Estimated by a model fitted to DFT

ML-estimated DFT-HSE06 run on monoclinic HfO₂, titanium-iodine pair (Ti_Hf–I_O) (remark: shallow levels aren't counted) finished: transition level (7+/5+) above E_v = 0.18 eV
ML-estimated DFT-HSE06 run on 4H-CSi, copper-palladium pair (Cuᵢ–Pd_C) (remark: shallow levels aren't counted) finished: donor level (+/0) above E_v = 1.42 eV
ML-DFT-HSE06 run on corundum (Al₂O₃), niobium-iodine pair (Nb_Al–I_O) (remark: shallow levels aren't counted) finished: triple donor level (3+/2+) above E_v = 3.31 eV